Surrogate-model predictions

surrogate HSE06 hybrid DFT run on C (Fd-3m), Fe migration by the vacancy mechanism, diamond-cubic, on C's site, paired with a vacancy of C, charge +1 finished: migration barrier = 7.64 eV
estimated r2SCAN meta-GGA run on zinc-blende GaP (F-43m), interstitial sodium diffusion, q=+1 finished: migration barrier = 1.07 eV
estimated r2SCAN meta-GGA run on SiC (P63mc), Ta migration by the vacancy mechanism, 4H, on C's site, paired with a vacancy of C, charge +1 finished: migration barrier = 5.82 eV
estimated HSE06 hybrid DFT run on corundum Al2O3 (R-3c), interstitial arsenic diffusion, q=+1 finished: migration barrier = 2.17 eV